Estimates, from a fitted model

For each compound: ML-estimated bandgap [eV]; ML-estimated characteristic Debye temperature [K]; ML-estimated static dielectric constant ε(0); ML-estimated enthalpy of formation [eV/atom]; ML-estimated shear modulus μ [gigapascals]
Na2CdMnO4: 1.80 426 12.3 -1.78 49
Na0.1Rb0.9Cr3O8 (space group C2/m): 1.43 292 8.9 -1.95 18
KSb0.8Nb0.2O3: 3.73 391 13.7 -2.04 40
YbCeTe0.18Se2.82 (space group Cmcm): 1.14 211 19.0 -2.03 29
EuFe0.01Mn1.99P2: 0.63 318 18.3 -1.00 43
MgBCrO4: 3.53 738 8.5 -2.73 100
Cd3HgSe3.8S0.2: 1.03 170 12.3 -0.59 16
Al0.26In0.74As0.71N0.29: 0.68 289 14.2 -0.28 36